Neural-network predictions for real and hypothetical materials (not calculations):

Fluorine on the oxygen site (FO) in BaAl₂P₄O₁₄ (P1̄) (in the growth that favours it most) was studied in ML-r2SCAN with HSE06 band edges (remark: further charges may be stable), where its formation energy with the Fermi level at midgap equals 1.3 eV.

Ga4IrW3 (Pbcn) was studied in ML-DFT (r2SCAN), where its ΔEf equals 0.0 eV per atom.